Read every value below as a machine-learned estimate of what the stated method would give, not as a calculation or measurement. Some random noise has been added.

Checked the ML-estimated r²SCAN dopant segregation energy (positive if the dopant prefers the semiconductor interior to every interface site) for a single tin atom replacing Si where beryllium (hcp) meets silicon (110) (remark: an idealized interface) and got -0.6 eV.
The ML-estimated r²SCAN+rVV10 value of the relaxed work of separation for lead (001) on nickel monosilicide (011) with hydrogen at a coverage of 1/2 ML where the two meet (remark: this method has passed no lab check, and failed one on pairs that react) is about 1.15 J/m2.
In ML-estimated r²SCAN, the relaxed separation work (lower of the values for leaving the impurity on the film or on the substrate) associated with an interface holding an amount of oxygen equivalent to 1.00 ML between indium (101) and zinc oxide (101̄0) (remark: not checked against measurements) is 1.4 J/m2.
When a pair made of germanium incorporated on the molybdenum sublattice and silicon incorporated on the sulfur sublattice in 2H-molybdenum disulfide (P6₃/mmc) is treated with ML-estimated HSE06, the binding energy (positive if they attract) (between neutral defects) is 1.28 eV.
The short answer is that the ML-estimated r²SCAN work of separation (relaxed, with the impurity staying on whichever surface gives the lower energy) for the palladium (001)-on-molybdenum dioxide (100) interface carrying a sheet density of 1.3e15 chlorine atoms per cm² (remark: not checked against measurements) is about 1.6 J/m2.
For the pair binding energy (energy cost of separating the pair) for neutral pair from neutral constituents for Te on Ge's site next to interstitial Na in diamond-cubic Ge (Fd-3m), the ML-estimated HSE06 value is about 0.9 eV.
If ML-estimated r²SCAN is used for the Co_i defect sitting between the platinum (fcc) film and the silicon (111) surface (remark: an idealized interface), the resulting segregation energy (energy change on moving the dopant from inside the semiconductor to its most stable interface site) is -2.0 eV.
